Surrogate-model predictions

{"compound": "hafnium oxide", "space_group": "Pca21", "system": "complex of substitutional P on the Hf site and K at an interstitial site (P_Hf–K_i)", "method": "surrogate DFT-HSE06", "binding energy (positive if they attract) (P_Hf(-3) + K_i(+1) → P_Hf–K_i(-2)) [eV]": 1.52}